## HfSc13Al4In3Ge2Pt (R-3m)
ML-r2SCAN meta-GGA results
imaginary dielectric function ε_2 (interband only) at 5 eV: 8.6

## Y3IrGa5 (P-62m)
ML-r2SCAN meta-GGA results
imaginary dielectric function ε_2 (interband only) at 5 eV: 9.5

## Rh2NiH3 (P4/mmm)
ML-r2SCAN meta-GGA results
imaginary dielectric function ε_2 (interband only) at 5 eV: 5.48

## RhO5 (Cmmm)
ML-r²SCAN+rVV10 results
imaginary dielectric function ε_2 (interband only) at 5 eV: 2.10